Approximate values: calculated results with some random noise added.

For SrAg5(0001) grown on B6P(0001) (remark: this method failed a lab check: work of separation), the work of separation at the approximate r2SCAN+rVV10 level of theory is about 2.24 J/m^2.
The approximate HSE06 prediction for the valence band offset Ev(Si0.5Ge0.5) − Ev(Si) of the Si0.5Ge0.5/Si(111) interface (remark: the alloy is an ordered stand-in) is about 0.6 eV.
System: the magnesium–vacancy pair moving on the platinum sublattice in Pt (No. 225, fcc); functional: approximate r2SCAN; vacancy formation energy: about 0.5 eV.
The approximate HSE06 number for the metastable (2-/3-) CTL below the CBM of a silicon vacancy complexed with a substitutional zirconium impurity at the silicon site in quartz (SiO2) (No. 154) (remark: Zr_Si–v_Si(-2) can rearrange into a lower defect; Zr_Si–v_Si(-2) may not be converged; Zr_Si–v_Si can rearrange into a lower defect) is about 1.30 eV.
At the approximate r2SCAN level, the migration barrier for 3D percolation for Br migration by the interstitial mechanism in ZnS (F-43m, zinc-blende, charge -1) is about 0.92 eV.
Approximate PBE0 (0/2-) CTL above the VBM for B on Si's site next to interstitial H in alpha-quartz SiO2 (P3221) (remark: B_Si–H_i(-2) is lower with its parts further apart; the host may rearrange around B_Si–H_i(-2)): 7.92 eV.
Entry for interfacial Mg occupying Al or In lattice sites in the In0.5Al0.5As/InP(001) heterostructure (0.72×10¹⁴ cm⁻²): approximate r2SCAN interfacial segregation energy relative to bulk In0.5Al0.5As = about 0.07 eV.
The approximate HSE06 value of the Eb for V_As^{+} + V_B^{-} -> (V_As-V_B)^{0} (energy cost of separating the pair) for a boron vacancy complexed with an arsenic vacancy in cubic BAs (remark: v_As–v_B can rearrange into a lower defect; v_As(+1) can rearrange into a lower defect) is 2.60 eV.
At the approximate r2SCAN+rVV10 level, the work of separation for YOF(0001) grown on BiOBr(001) is 0.64 J/m^2.
Based on approximate r2SCAN+rVV10 with HSE06 band edges, the valence band offset Ev(ZnS) − Ev(KAuO2) for cubic ZnS(110)/KAuO2(011) is estimated at about 0.2 eV.
Checked the approximate r2SCAN upper bound on the 3D migration barrier for the germanium–vacancy pair moving on the silicon sublattice in SiC (No. 186, 4H, 2- charge state, unpaired electrons: 2) and got about 3.67 eV.
Approximate r2SCAN+rVV10 with HSE06 band edges | NiAl(110)/h-BN monolayer | p-SBH | about 2.44 eV
Here the valence band offset Ev(MoSi2N4) − Ev(WS2) for WS2 on MoSi2N4 (remark: this method failed a lab check: barrier for holes) is given by approximate r2SCAN+rVV10 with HSE06 band edges as -0.1 eV.
Evaluating the Eb for neutral defects (energy cost of separating the pair) for a substitutional nitrogen impurity at the phosphorus site complexed with a substitutional magnesium impurity at the indium site in ZB InP with approximate HSE06 gives about 0.4 eV.
